Machine-learning estimates, not calculations

Sr (0001)/LaCuO₂ (11-20) stack by ML-r2SCAN+rVV10 (remark: this method failed a lab check: work of separation) => work of separation 0.84 J/m²
tetragonal BaTiO₃ (110)/Rb₂SnCl₆ (110) stack by ML-r2SCAN+rVV10 => work of separation 0.37 J/m²
NiMnSb (100)/PbTe (100) stack by ML-r2SCAN+rVV10 (remark: this method failed a lab check: work of separation) => work of separation 1.53 J/m²
Au (111)/Ir₃Si (101) stack by ML-r2SCAN+rVV10 => work of separation 2.95 J/m²
Cd₂GeAs₄ (100)/RbSmO₂ (0001) stack by ML-r2SCAN+rVV10 => work of separation 0.44 J/m²
ZrTe (11-20)/Rh₂P (100) stack by ML-r2SCAN+rVV10 => work of separation 3.34 J/m²
I-4 Cu2ZnSnS4(001) on Pa-3 SrN2O6(100) by ML-r2SCAN+rVV10 => work of separation 0.43 J/m²
Al (001)/cubic perovskite-type SrMoO₃ (110) interface by ML-r2SCAN+rVV10 (remark: this method has passed no lab check, and failed one on pairs that react) => work of separation 1.96 J/m²
LaSF (001)/KLaTe₂ (11-20) stack by ML-r2SCAN+rVV10 => work of separation 0.51 J/m²
Ga(010) on CaMoO4(001) (scheelite structure) by ML-r2SCAN+rVV10 (remark: this method failed a lab check: a work of adhesion's change between two substrates) => work of separation 0.52 J/m²
Ag (111)/B-type pentoxide-type Nb₂O₅ (100) interface by ML-r2SCAN+rVV10 (remark: this method failed a lab check: a work of adhesion's change between two substrates) => work of separation 0.75 J/m²
P42/mnm RuO2(100) on I4/mmm MoSi2(110) by ML-r2SCAN+rVV10 => work of separation 2.83 J/m²